Machine-learning estimates, not calculations

crystal, space group, system, theory, result
4H-SiC, P63mc, complex of Mg in place of one Si atom and Sb in place of one C atom, ML-predicted HSE06, binding energy associated with Mg_Si(0) + Sb_C(+1) → Mg_Si–Sb_C(+1) 1.81 eV
monoclinic HfO2, -, single Nb atom replacing Hf as a nearest neighbour of Nb substituting for Hf, ML-predicted HSE06, complex binding energy for total charge -1 0.2 eV